A fitted model's guesses for known or invented materials:

At the ML-r2SCAN+rVV10 with HSE06 band edges level, a film of Sb2Te3(0001) (R-3m) on Cu2CdSiTe4(110) (I-42m), lattice match 2 shows an E_v(Sb2Te3) - E_v(Cu2CdSiTe4) of 0.10 eV.
According to ML-r2SCAN+rVV10 with HSE06 band edges, R3m GeTe(11-20) on Fm-3m PbSe(100) has an E_v(GeTe) - E_v(PbSe) of 0.28 eV.
At the ML-r2SCAN+rVV10 with HSE06 band edges level, a film of In2Se3(10-10) (P61) on GaAs(111)B (F-43m) shows an E_v(In2Se3) - E_v(GaAs) of -0.97 eV.
At the ML-r2SCAN+rVV10 with HSE06 band edges level, a film of AlPO4(0001) (P3121) on MgAl2Se4(0001) (R-3m) shows an E_v(AlPO4) - E_v(MgAl2Se4) of -3.06 eV.
At the ML-r2SCAN+rVV10 with HSE06 band edges level, a film of SiO2(01-11) (P3221) on AlGaAs2(100) (P-4m2) [zincblende (110)] shows an E_v(SiO2) - E_v(AlGaAs2) of -3.68 eV.
At the ML-r2SCAN+rVV10 with HSE06 band edges level, a film of Al4SiC4(10-10) (P63mc) on Ca2SnO4(010) (Pbam) shows an E_v(Al4SiC4) - E_v(Ca2SnO4) of 2.61 eV.
According to ML-r2SCAN+rVV10 with HSE06 band edges, a film of GeO2(10-11) (P3121) on CdTe(110) (F-43m), lattice match 2 has an E_v(GeO2) - E_v(CdTe) of -3.30 eV.
At the ML-r2SCAN+rVV10 with HSE06 band edges level, a film of Gd2O3(110) (Ia-3) on SrHfO3(100) (Pm-3m) (remark: 4f levels left out) shows an E_v(Gd2O3) - E_v(SrHfO3) of -0.31 eV.
According to ML-r2SCAN+rVV10 with HSE06 band edges, a film of CdP2(100) (Pna21) on InGaO3(10-12) (P63/mmc) has an E_v(CdP2) - E_v(InGaO3) of 2.77 eV.
According to ML-r2SCAN+rVV10 with HSE06 band edges, a film of YFeO3(001) (Pnma) on Ga2Se3(010) (Cc) has an E_v(YFeO3) - E_v(Ga2Se3) of -1.65 eV.
According to ML-r2SCAN+rVV10 with HSE06 band edges, a film of KHoS2(0001) (R-3m) on Te2O5(100) (P21), lattice match 3 (remark: 4f levels left out) has an E_v(KHoS2) - E_v(Te2O5) of 2.21 eV.
At the ML-r2SCAN+rVV10 with HSE06 band edges level, R-3m Bi4Te3(10-14) on C2/c Ta2O5(111) shows an E_v(Bi4Te3) - E_v(Ta2O5) of 3.67 eV.